{"compound": "3C-SiC(100) contacted by calcium", "method": "ML-r²SCAN with HSE06 band edges", "remark": "this method failed a lab check", "n-SBH [eV]": 0.53}
{"compound": "YB12 on β-Ga2O3(100)", "method": "ML-r²SCAN with HSE06 band edges", "remark": "this method failed a lab check", "n-SBH [eV]": 0.18}
{"compound": "germanium(110) contacted by V3Ge", "method": "ML-r²SCAN with HSE06 band edges", "remark": "this method failed a lab check", "n-SBH [eV]": 0.57}
{"compound": "H-terminated diamond(111) contacted by erbium dihydride", "method": "ML-r²SCAN with HSE06 band edges", "remark": "this method failed a lab check; 4f levels left out", "n-SBH [eV]": 4.32}
{"compound": "Pt3Ga on GaN(000-1)", "method": "ML-r²SCAN with HSE06 band edges", "remark": "this method failed a lab check", "n-SBH [eV]": 1.48}
{"compound": "Ru2P on Si(110), with segregated Pt", "method": "ML-r²SCAN with HSE06 band edges", "remark": "this method failed a lab check", "n-SBH [eV]": 0.65}
{"compound": "boron arsenide (001) contacted by LaZn5", "method": "ML-r²SCAN with HSE06 band edges", "remark": "this method failed a lab check", "n-SBH [eV]": 1.16}
{"compound": "6H-SiC(0001) contacted by Mo3Ga", "method": "ML-r²SCAN with HSE06 band edges", "remark": "this method failed a lab check", "n-SBH [eV]": 0.85}